Estimated by a model fitted to DFT

At the surrogate r²SCAN+rVV10 level, cubic C (111) covered by HfGeO$_{4}$ (001) shows a work of separation of 3.13 J/m². At the surrogate r²SCAN+rVV10 level, bcc W (110) covered by Au (110) shows a work of separation of 3.66 J/m². According to surrogate r²SCAN+rVV10, P-3m1 Ni2In3(10-10) on Cmcm YGe(001) has a work of separation of 2.18 J/m². At the surrogate r²SCAN+rVV10 level, SrSn (010) covered by Hf$_{2}$S (10$\bar{1}$2) shows a work of separation of 1.41 J/m².